Rough figures, taken from calculations and perturbed at random

formula	space group	case	functional	energy gain upon Ti_Hf(0) + Y_Hf(0) → Ti_Hf–Y_Hf(0) [eV]
monoclinic HfO2	P21/c	Ti_Hf substitution paired with Y in place of one Hf atom	approximate HSE06	-0.18